Machine-learning estimates for possibly hypothetical materials (not simulated directly)

Calculations on migration of the Li vacancy in GaZnLiAs2 (#115) (ion charge: 2, path: the easiest) with ML-r2SCAN+rVV10 on a learned potential's paths yield a migration barrier of 0.92 eV. Calculations on the yttrium(10-10)/single-layer germanium monosulfide junction with ML-r2SCAN+rVV10 with HSE06 band edges (remark: this method failed a lab check) yield an electron barrier of 1.13 eV. Calculations on alumina with a crystalline Hf3GaN4 overlayer, interfacial oxygen 4.5 nm⁻² with ML-DFT (r2SCAN) (remark: a learned potential made the glass; this method failed a lab check) yield an effective work function of 4.18 eV. With an ML model of a dielectric-dependent hybrid + SOC, we obtain for the sodium tantalate/sodium antimonate heterojunction, coherently strained to (001)-oriented NaTaO3 (remark: this method failed a lab check) an electron barrier from the first layer into the second of -1.45 eV. Calculations on amorphous Te-Ge-As (26 at.% Ge and 25 at.% As, balance Te) with an ML model of a learned potential yield a density of 5.19 g/cm³. Calculations on the (Mg_Hf + Hf_Mg) defect complex in Hf2ScMgB4 (#74) (charge: 0) with ML-DFT (r2SCAN) yield an energy to exchange two nearby atoms of 1.55 eV. With ML-r2SCAN+rVV10, we obtain for Si10H7ClN2O2 (#4) a mean electron effective mass of 1.85 m_e. Calculations on amorphous indium aluminum silicon oxide (Al/(In+Al+Si) = 0.23, Si/(In+Al+Si) = 0.23) with ML-DFT (r2SCAN) (remark: a learned potential made the glass) yield a static dielectric constant of 11.2.